Learned estimates of DFT results for materials that may not exist.

According to ML-HSE06 hybrid DFT, Ni3S3F [P-3m1] has an estimated E_gap of 0.0 eV. According to ML-r2SCAN+rVV10 with HSE06 band edges, a film of ZrB2 (10-11) (P6/mmm) on MgS (100) (Fm-3m) (remark: this method failed a lab check) has an n-type barrier height of 1.2 eV. According to ML-r2SCAN meta-GGA, a dilute Ge impurity in platinum has a solution enthalpy referenced to the pure solute element of -0.7 eV. According to ML-r2SCAN meta-GGA, a-Hf0.48B0.37Fe0.15 (remark: a learned potential made the glass) has a formation energy relative to the pure elements of -0.3 eV atom⁻¹.